Surrogate-model predictions

[ML-predicted r2SCAN+rVV10] ScPt3(100)/BaWO4(001) stack (remark: this method failed a lab check: work of separation): interfacial work of separation = 1.36 J/m2
[ML-predicted r2SCAN+rVV10] Ag(111) on Sr-ended SrVO3(001) (cubic perovskite structure) (remark: this method has passed no lab check, and failed one on pairs that react): interfacial work of separation = 0.88 J/m2
[ML-predicted r2SCAN+rVV10] V2O5(001)/La2O2S(0001) stack: interfacial work of separation = 0.53 J/m2
[ML-predicted r2SCAN+rVV10] TaSe3(001)/cubic ZrO2(110) stack (remark: this method failed a lab check: work of separation): interfacial work of separation = 0.5 J/m2
[ML-predicted r2SCAN+rVV10] I4/mmm Gd2BiO2(001) on Fd-3m HfW2(100): interfacial work of separation = 3.37 J/m2
[ML-predicted r2SCAN+rVV10] P4/mbm Nb3B2(100) on Fm-3m NaBr(110) (remark: this method failed a lab check: work of separation): interfacial work of separation = 0.97 J/m2
[ML-predicted r2SCAN+rVV10] Ca-terminated CaZrO3(010)–Cu(001) interface (remark: this method failed a lab check: a work of adhesion's change between two substrates): interfacial work of separation = 1.11 J/m2
[ML-predicted r2SCAN+rVV10] YAg(100)/NdPt2(110) stack: interfacial work of separation = 3.56 J/m2
[ML-predicted r2SCAN+rVV10] K(110)/YAlO3(001) stack (remark: this method failed a lab check: work of separation): interfacial work of separation = 0.54 J/m2
[ML-predicted r2SCAN+rVV10] Fd-3m ZnRh2O4(110) on F-43m TaRuSb(110): interfacial work of separation = 3.44 J/m2
[ML-predicted r2SCAN+rVV10] NbAs(103)/CdF2(111) stack (remark: this method failed a lab check: work of separation): interfacial work of separation = 0.98 J/m2
[ML-predicted r2SCAN+rVV10] Tm2O2S(0001)/LaGaO3(110) stack: interfacial work of separation = 1.05 J/m2
[ML-predicted r2SCAN+rVV10] MoP(0001)/KrF2(101) stack (remark: this method failed a lab check: work of separation): interfacial work of separation = 5.1 J/m2
[ML-predicted r2SCAN+rVV10] MoSe2(0001)/CuInSe2(101) stack: interfacial work of separation = 0.23 J/m2
[ML-predicted r2SCAN+rVV10] YCo5(10-10)/GaF3(01-12) stack (remark: this method failed a lab check: work of separation): interfacial work of separation = 2.05 J/m2
[ML-predicted r2SCAN+rVV10] Mg2NF(001)/BaHfN2(001) stack: interfacial work of separation = 1.56 J/m2
[ML-predicted r2SCAN+rVV10] TiSi2(010) [Fddd]/ScPd3(111) stack: interfacial work of separation = 3.32 J/m2
[ML-predicted r2SCAN+rVV10] Pm-3m ScRh3(100) on I-4 Cu2ZnSnS4(100) (remark: this method failed a lab check: work of separation): interfacial work of separation = 2.86 J/m2
[ML-predicted r2SCAN+rVV10] P4/mmm TiAl(110) on C2/m CuAl(10-1): interfacial work of separation = 2.97 J/m2
[ML-predicted r2SCAN+rVV10] ZrNi3(0001)/α-W(111) stack: interfacial work of separation = 4.35 J/m2
[ML-predicted r2SCAN+rVV10] I4/mmm TiGa3(112) on R-3m NaInSe2(10-14) (remark: this method failed a lab check: work of separation): interfacial work of separation = 0.76 J/m2
[ML-predicted r2SCAN+rVV10] Ho2O3(110)/rhombohedral LaAlO3(10-14) stack: interfacial work of separation = 1.91 J/m2
[ML-predicted r2SCAN+rVV10] SrF2(110)–CuZn(110) interface (remark: this method failed a lab check: a work of adhesion's change between two substrates): interfacial work of separation = 0.4 J/m2
[ML-predicted r2SCAN+rVV10] IrGe4(10-10)/MoSi2(001) stack: interfacial work of separation = 2.38 J/m2
[ML-predicted r2SCAN+rVV10] Ti5Si3(0001)/Cs2O(0001) stack (remark: this method failed a lab check: work of separation): interfacial work of separation = 1.59 J/m2
[ML-predicted r2SCAN+rVV10] LaMg3(100)/LaSn3(110) stack: interfacial work of separation = 1.95 J/m2
[ML-predicted r2SCAN+rVV10] Zn(0001)/LiGa(110) stack: interfacial work of separation = 1.36 J/m2
[ML-predicted r2SCAN+rVV10] Cmcm BaZnOS(110) on P-6m2 InSe(0001): interfacial work of separation = 0.43 J/m2
[ML-predicted r2SCAN+rVV10] Hf3Te2(001)/Pt(111) stack: interfacial work of separation = 1.33 J/m2
[ML-predicted r2SCAN+rVV10] I4/mmm Pt2Si(112) on Fm-3m TbTe(100): interfacial work of separation = 1.87 J/m2
[ML-predicted r2SCAN+rVV10] Pd(110)/trigonal La2O3(0001) stack (remark: this method failed a lab check: work of separation): interfacial work of separation = 1.35 J/m2
[ML-predicted r2SCAN+rVV10] Fm-3m Co2MnAl(100) on I4/mmm HfH2(101): interfacial work of separation = 3.37 J/m2